Machine-learning estimates, not calculations

| crystal | functional | remark | ideal work of separation [J/m2] |
|---|---|---|---|
| NbRu (101) (P4/mmm) deposited on V3Si (100) (Pm-3n) | surrogate r2SCAN+rVV10 | - | 4.8 |
| NbN (100) (Fm-3m) deposited on ZnS (111)A (F-43m) | surrogate r2SCAN+rVV10 | this method failed a lab check: work of separation | 0.9 |
| BiGaO3 (001) (Pcca) deposited on Bi2O3 (010) (P21/c) | surrogate r2SCAN+rVV10 | - | 0.5 |
| Ta3AlC2 (0001) (P63/mmc) deposited on Sr3V2O8 (0001) (R-3m) | surrogate r2SCAN+rVV10 | this method failed a lab check: work of separation | 0.9 |